AgPb₂Cl₅ (space group C2/c, no. 15)
functional: ML-r2SCAN+rVV10
volume: 25.2 Å³ per atom

Na₂AlBi₅ (space group I4/mmm, no. 139)
functional: ML-r2SCAN+rVV10
volume: 28.7 Å³ per atom

Pa₂RuP₃ (space group Imm2, no. 44)
functional: ML-r2SCAN
volume: 19.3 Å³ per atom

Cd₇Be₈SnSe₈S₈ (space group P1, no. 1)
functional: ML-r2SCAN
volume: 20.9 Å³ per atom

Mn₅IrPt₄ (space group P4/m, no. 83)
functional: ML-r2SCAN
volume: 14.4 Å³ per atom

Rh₂MgP (space group I4̄2d, no. 122)
functional: ML-r2SCAN+rVV10
volume: 14.3 Å³ per atom

MoAuPd₆ (space group P4/mmm, no. 123)
functional: ML-r2SCAN
volume: 15.2 Å³ per atom

Li₃YB₂N₄ (space group P3̄m1, no. 164)
functional: ML-r2SCAN
volume: 10.8 Å³ per atom